Estimated by a model fitted to DFT

formula; functional; work of separation [J/m²]
film of hexagonal Cr2AlC(10-10) on NaTl-type LiGa(100); ML-estimated r2SCAN+rVV10; 2.05
film of cubic ThN(111) on cubic TiIr3(110); ML-estimated r2SCAN+rVV10; 4.92
film of orthorhombic Pd3Te2(010) on cubic CoSi2(110); ML-estimated r2SCAN+rVV10; 2.41
Pm-3n Mo3Ge(100) on Fm-3m Al(111); ML-estimated r2SCAN+rVV10; 3.77